Approximate values from a learned model for possibly hypothetical materials (not first-principles results)

With ML-DFT (r2SCAN), we obtain for the (21-30) surface of Ti3TaOs3Si2 (P-62m) a surface energy of 2.79 J/m2.
Calculations on Ag₃Ba₂Ga₉ (C2/c, No. 15) with ML-DFT (r2SCAN) yield a predicted band gap of 0.00 eV.
Calculations on amorphous Ge43Sb22Te14Se21 with ML-r2SCAN+rVV10 (remark: a learned potential made the glass) yield a Young's modulus of 34.7 GPa.
With ML-hybrid DFT (HSE06), we obtain for the (100) Ba₂MgSi₂Te₇ surface (P4̄2₁m, No. 113) (from the bulk band edges) an ionization energy of 5.56 eV.
Calculations on R3̄m SnSb₂Te₄ (0001) contacted by P6/mmm SrAg₅ (0001) with ML-r2SCAN+rVV10 with HSE06 band edges (remark: this method failed a lab check) yield an electron barrier of -0.23 eV.
With ML-r2SCAN+rVV10, we obtain for RbKZn2Cl6 (C2/c) (remark: without LO-TO splitting) a top optical phonon of 327 cm-1.
With ML-r2SCAN+rVV10, we obtain for P3̄m1 Cs₂PtC₂ (101̄0) on top of Pnma NaMgF₃ (001) (remark: this method failed a lab check) a work of separation of 0.19 J/m².
Calculations on V (110) on a Li₃PO₄ (110) substrate with ML-r2SCAN+rVV10 with HSE06 band edges yield an electron barrier of 3.49 eV.
With ML-r2SCAN with HSE06 band edges, we obtain for iron replacing magnesium (FeMg) in Ca₂IrMg₂O₁₂Pb₂W (P2₁, No. 4) (remark: further charges may be stable) a transition level above valence band (0/-1) of 1.53 eV.
Calculations on Ba2RhTeO6 (Pc) with ML-r2SCAN+U+rVV10 yield a bulk modulus of 115 GPa.
Calculations on the (110) surface of KGa5Te8 (P2) with ML-DFT (r2SCAN) yield an ionization energy of 5.17 eV.
With ML-DFT (r2SCAN), we obtain for RuO2 on CdSe(000-1) an interface energy of 0.16 J/m².
Calculations on C₂₂H₂₈I₆S₂Sn₂ (P1̄, No. 2) with ML-hybrid DFT (HSE06) yield a predicted band gap of 2.26 eV.
With ML-r2SCAN+rVV10, we obtain for amorphous Zr52Al32La16 oxide (remark: a learned potential made the glass) a Young's modulus of 127 GPa.
With ML-DFT (r2SCAN), we obtain for Ca4OCl6 (P63mc) (at 300 K) an isotopically pure lattice thermal conductivity of 1.03 W/(m K).
Calculations on amorphous Hf72Zr21N7 oxynitride with 38% N with ML-r2SCAN+rVV10 (remark: a learned potential made the glass) yield a Young's modulus of 158 GPa.
With ML-HSE06 + SOC, we obtain for GaSb/Hg0.0625Zn0.9375Se0.125Te0.875 on Zn0.25Cd0.75Se(001) (remark: this method failed a lab check) a hole barrier from the first layer into the second of 0.80 eV.
With ML-r2SCAN+U, we obtain for Ge4O7 (C2/m) a hole mass of 1.72 m_e.
Calculations on amorphous SiO₂/HfO₂ with a mixed-oxide dipole layer (75% W, 25% Pa) with ML-DFT (r2SCAN) (remark: a learned potential made the glass; this method failed a lab check; the HfO2 is largely crystalline) yield a threshold shift of -0.224 V.
Calculations on GeHfNi₄Os₃Pd (P3m1, No. 156) with ML-DFT (r2SCAN) yield a bulk modulus of 249 GPa.
Calculations on amorphous Sn52As48 oxide with ML-DFT (r2SCAN) (remark: a learned potential made the glass) yield a static dielectric constant of 11.3.
Calculations on nitrogen replacing oxygen (NO) in tetragonal zinc orthotitanate with ML-r2SCAN with HSE06 band edges (remark: further charges may be stable) yield a transition level above valence band (+1/0) of 1.19 eV.
Calculations on Cd₂FeGaIn₂MnTe₈ (I2₁2₁2₁, No. 24) (temperature: 300) with ML-r2SCAN+rVV10 yield a mean lattice thermal conductivity with one isotope of each element at 300 K by the Boltzmann equation in r2SCAN of 2.63 W/(m K).
With ML-r2SCAN+rVV10, we obtain for Ag (111) on a β-gallia-type Ga₂O₃ (100) substrate (remark: this method failed a lab check) a work of separation of 0.67 J/m².
With ML-DFT (r2SCAN), we obtain for the (112̄2) La₅Si₃ surface (P6₃/mcm, No. 193) a work function of 2.82 eV.
Calculations on phosphorene monolayer/Ir (111) with ML-r2SCAN+rVV10 yield a unrelaxed work of separation of 3.42 J/m².
With ML-DFT (PBEsol), we obtain for the (10-14) surface of GdY3N3 (R3) a work function of 2.59 eV.
With ML-DFT (r2SCAN), we obtain for the (011) surface of CdAu2GeS4 (Pna21) (from the bulk band edges) an ionization energy of 6.08 eV.
Calculations on the (131) B₆SiTi₄ surface (Cmmm, No. 65) with ML-r2SCAN+rVV10 yield a work function of 4.34 eV.
With ML-r2SCAN+rVV10 with HSE06 band edges, we obtain for P-3m1 MgCl2(0001) on Pbam Bi2Al4O9(010) a valence offset (film less substrate) of -2.48 eV.
Calculations on Ba₄Hf₂Mn₂O₁₁ (P4₂/mmc, No. 131) with ML-DFT (PBEsol) yield an energy of formation of -2.85 eV/atom.
Calculations on Ge₂Pd₂Zr (I4/mmm, No. 139) with ML-PBEsol + SOC yield a phonon-limited resistivity at 300 K of 23.6 μΩ cm.